Machine-learning estimates, not calculations

Calculations on Pm-3m SrMg(100) on Fm-3m SrCl2(111) with ML-estimated r2SCAN+rVV10 (remark: this method failed a lab check: work of separation) yield an ideal work of separation (W_sep) of 0.32 J/m2.
Calculations on GaAs(100)/SrHfO3(101) with ML-estimated r2SCAN+rVV10 yield an ideal work of separation (W_sep) of 1.26 J/m2.
Calculations on NbIr(100)/ThOS(001) with ML-estimated r2SCAN+rVV10 (remark: this method failed a lab check: work of separation) yield an ideal work of separation (W_sep) of 2.3 J/m2.
With ML-estimated r2SCAN+rVV10, we obtain for TiAl(101)/Co2MnSi(110) an ideal work of separation (W_sep) of 4.14 J/m2.
Calculations on LaPd3(100)/Ta2Ni(110) with ML-estimated r2SCAN+rVV10 yield an ideal work of separation (W_sep) of 4.47 J/m2.
With ML-estimated r2SCAN+rVV10, we obtain for NbB(010)/CdTe(110) (remark: this method failed a lab check: work of separation) an ideal work of separation (W_sep) of 2.14 J/m2.
With ML-estimated r2SCAN+rVV10, we obtain for ThP(100)/ZnSb2O6(100) (remark: this method failed a lab check: work of separation) an ideal work of separation (W_sep) of 3.1 J/m2.
Calculations on AlB2-type YSi2(10-11)/TiSi2(111) (Fddd) with ML-estimated r2SCAN+rVV10 yield an ideal work of separation (W_sep) of 1.7 J/m2.